Surrogate-model predictions

With surrogate HSE06, we obtain for the 1NN complex of Au occupying one C site with one Be atom in place of a host C atom in 4H-SiC a binding energy evaluated at the valence band's top of 1.45 eV. Calculations on the nearest-neighbour configuration of the Ba-on-Hf substitution and substitutional B on the Hf site in monoclinic HfO2 with surrogate HSE06 yield a binding energy (positive if they attract) (between neutral defects) of 2.32 eV. With ML-HSE06, we obtain for the Y_Ga-Li_i complex in wurtzite GaN a charge-neutral pair binding energy of 0.11 eV.